Machine-learning estimates, not calculations

surrogate r2SCAN+rVV10 run on P63/mcm Sc5Ge3(0001) on I222 Ag2BaSnS4(100) (remark: this method failed a lab check: work of separation) finished: work of separation = 2.24 J m⁻²
surrogate r2SCAN+rVV10 run on Sr2Ru3O10(100) (C2/m)/CoSi2(111) (Fm-3m) finished: work of separation = 2.24 J m⁻²
surrogate r2SCAN+rVV10 run on ThP(100) (Fm-3m)/YP(100) (Fm-3m) finished: work of separation = 2.05 J m⁻²
surrogate r2SCAN+rVV10 run on Zr2Si(101) (I4/mcm)/Ni3Sn4(20-1) (C2/m) finished: work of separation = 3.03 J m⁻²
surrogate r2SCAN+rVV10 run on P63/mcm Nb5N6(10-10) on Pm-3m HoTl(100) finished: work of separation = 4.21 J m⁻²
surrogate r2SCAN+rVV10 run on P-3m1 CaCd2P2(10-11) on I4/m Ba2CaWO6(110) finished: work of separation = 0.94 J m⁻²
surrogate r2SCAN+rVV10 run on I4/mmm ZrAl3(001) on Pm-3m YAg(100) finished: work of separation = 2.7 J m⁻²
surrogate r2SCAN+rVV10 run on BaAg2(011) (Imma)/SnO2(110) (P4_2/mnm) (remark: this method failed a lab check: work of separation) finished: work of separation = 1.63 J m⁻²
surrogate r2SCAN+rVV10 run on NbSe2(0001) (P6_3/mmc)/RuO2(101) (P4_2/mnm) finished: work of separation = 0.45 J m⁻²
surrogate r2SCAN+rVV10 run on Ni3Se2(01-12) (R32)/PdCu3(110) (Pm-3m) finished: work of separation = 1.75 J m⁻²
surrogate r2SCAN+rVV10 run on Sr4As2O(001) (I4/mmm)/SiO2(100) (I-42d) finished: work of separation = 1.72 J m⁻²
surrogate r2SCAN+rVV10 run on YSi(010) (Cmcm)/NbN(10-12) (P-6m2) finished: work of separation = 2.81 J m⁻²